| Compound | Space group | Theory | Product of resistivity and electron mean free path along the most favourable axis [×10⁻¹⁶ Ω m²] |
|---|---|---|---|
| orthorhombic Y7ThTa28Sb4Ir8 | Cmcm | ML-r²SCAN | 14 |
| Au3ZrNb12 | P4/mmm | ML-r²SCAN | 11 |
| orthorhombic Cu2Pt5Al intermetallic | Pbam | ML-r²SCAN | 12 |
| monoclinic La8Ir4Ag intermetallic | C2/m | ML-r²SCAN | 27 |
| LaNiAl11 | C2/m | ML-r²SCAN | 9 |
| orthorhombic Tb4Pt3Fe intermetallic | Pmm2 | ML-r²SCAN | 13 |
| Al3Co2NiPd2 | P63/mcm | ML-r²SCAN | 16 |
| orthorhombic U30P6Se4S5 | Cmme | ML-r²SCAN | 24 |
| tetragonal Y5Fe4Au intermetallic | P4/mmm | ML-r²SCAN | 13 |
| monoclinic Pd3Pt2Ga4 intermetallic | C2/m | ML-r²SCAN | 10 |
| Mg2Rh | Fddd | ML-r²SCAN | 13 |
| CaLaPdCu | Amm2 | ML-r²SCAN | 13 |
| monoclinic Fe2Ni6Pt intermetallic | C2/m | ML-r²SCAN | 9 |
| orthorhombic manganese cobalt arsenide Mn3CoAs3 | Pnma | ML-r²SCAN | 22 |
| trigonal NbMoBe4 intermetallic | P-3m1 | ML-r²SCAN | 14 |
| tetragonal Ba2LaCaPd intermetallic | P4/mmm | ML-r²SCAN | 27 |
| LaMnPdSi2 | I-4m2 | ML-r²SCAN | 20 |
| tetragonal La4ScAg5 intermetallic | P4/mmm | ML-r²SCAN | 11 |
| tetragonal VRh4Pt4 intermetallic | I4/mmm | ML-r²SCAN | 7 |
| monoclinic V6Zn26Bi6Pt3 intermetallic | C2/m | ML-r²SCAN | 23 |
| monoclinic Sr2Ni4Ga3Sn intermetallic | C2/m | ML-r²SCAN | 12 |
| monoclinic VZn2WAu2 intermetallic | P2/c | ML-r²SCAN | 12 |
| tetragonal SnZrNi2 intermetallic | P4/mmm | ML-r²SCAN | 12 |
| orthorhombic lanthanum yttrium nickel nitride LaYNiN | Amm2 | ML-r²SCAN | 13 |